Surrogate-model predictions

When vacancy-mediated La_Mg (V_Mg partner) carrying total charge -1 in MgO in Fm-3m (rock-salt) is calculated with surrogate r2SCAN, the migration barrier is 2.93 eV.